Surrogate-model predictions

Compound  Case  Method  Result
4H-SiC  Fe_Si-N_i pair  ML-HSE06  binding energy (positive if they attract) (Fermi level at mid-gap) 1.15 eV
monoclinic HfO2  Ag substituting for Hf paired with a Mo atom occupying a Hf site  estimated HSE06  pair binding energy at total charge -2 0.93 eV
crystalline InGaZnO4, with Ga and Zn ordered in rows  nearest-neighbor pair of Ti at a Zn site and substitutional Sb on the In sublattice  ML-predicted HSE06  association energy for Sb_In(+2) + Ti_Zn(+2) → Sb_In–Ti_Zn(+4) -1.07 eV